| formula | symmetry | method | Poisson's ratio (μ) |
|---|---|---|---|
| (C6H8P2)(C6Br2F4) | P-1 | ML-r2SCAN+rVV10 | 0.310 |